Within ML-r2SCAN+rVV10, Pd(111) on an YOF(0001) (rhombohedral oxyfluoride type) substrate (remark: this method failed a lab check) is found to have a W_sep of 0.6 J/m^2.
Mg2WAu4 in P-31m was studied in ML-r²SCAN (remark: without LO-TO splitting), where its ω_max(Γ) equals 237 cm-1.
Within ML-r2SCAN with HSE06's shift, Ti0.86Ge0.08Te0.06O2 glass (remark: a learned potential made the glass; this method failed a lab check) is found to have a predicted Tauc gap of 3.9 eV.
1L-SnS2 in contact with Sn(101) was studied in ML-r2SCAN+rVV10, where its energy per unit area to separate the interface into unrelaxed slabs equals 0.5 J/m^2.
Bi2W3Se6S3 in #5 was studied in ML-r2SCAN+rVV10, where its isotopically pure average lattice thermal conductivity at 300 K (r2SCAN, BTE) equals 8 W/(m K).
Within ML-r²SCAN, a (101)-oriented surface of LaPd2GaSi in #129 is found to have a work function of 3.0 eV.
Within ML-r2SCAN with HSE06 band edges, WNi4/4H-SiC(0001) (remark: this method failed a lab check) is found to have an electron injection barrier of 1.5 eV.
Within ML-r2SCAN+rVV10, 1L-PtTe2 in contact with 1T-TaS2 is found to have an energy per unit area to separate the interface into unrelaxed slabs of 0.3 J/m^2.
Within ML-r2SCAN+rVV10 with HSE06 band edges, P-3m1 SnSe2(0001) on R-3m RbTmS2(0001) (remark: 4f levels left out) is found to have a band offset VBM(film) − VBM(substrate) of -0.8 eV.
Within ML-r2SCANh, YLaSe3 in Pnma is found to have a heat of formation of -2.3 eV atom⁻¹.
Ag(001) on a Ca-terminated CaSnO3(010) (orthorhombic perovskite type) substrate was studied in ML-r2SCAN+rVV10 (remark: this method failed a lab check), where its W_sep equals 0.8 J/m^2.
A (11-21)-oriented surface of KMgP in #194 was studied in ML-r²SCAN, where its ionisation energy equals 3.1 eV.
Within ML-r2SCAN+U+rVV10, ScUTl3NiF13 in #7 is found to have a compression modulus of 40 GPa.
Within ML-r²SCAN, CaMnTe2 in #166 is found to have a heat of formation of -1.2 eV atom⁻¹.
Within ML-r2SCAN with HSE06 band edges, O vacancy in Sn(SeO3)2 in P21/c (remark: further charges may be stable) is found to have a (−/0) level relative to the valence band maximum of 3.8 eV.
Within ML-r²SCAN, amorphous As82Al13Ta5 oxide (remark: a learned potential made the glass) is found to have a form. energy of -2.1 eV atom⁻¹.
Within ML-r²SCAN, Ta0.81Ti0.19O2.405 glass (remark: a learned potential made the glass) is found to have a zero-frequency dielectric constant of 21.
Within ML-r2SCAN+rVV10 with HSE06 band edges, P6/mmm YSi2(10-11) on P-421m AgYTe2(100), fit 4 (remark: this method failed a lab check) is found to have an electron injection barrier of 0.7 eV.
GaYAlOxNy glass (Ga:Y:Al = 55:32:13, O:N = 69:31) was studied in an ML model of a learned potential, where its density equals 4.6 g/cm³.
Within ML-r2SCAN+rVV10, Ca3SnO in #221 is found to have an average linear thermal expansion coefficient at 300 K of 14 ×10⁻⁶ K⁻¹.
TlCo2PaO6 in Cmcm was studied in ML-r2SCAN+rVV10, where its predicted bandgap energy equals 1.2 eV.
Within ML-r²SCAN, SrMg2Si8C7 in #70 is found to have a predicted bandgap energy of 0.8 eV.
Within ML-r²SCAN, the (021) surface of Zn7In in C2/m is found to have an E_surf of 0.5 J/m^2.
V3Mn4Al in #47 was studied in ML-r²SCAN, where its resistivity ρ at 300 K equals 23 μΩ·cm.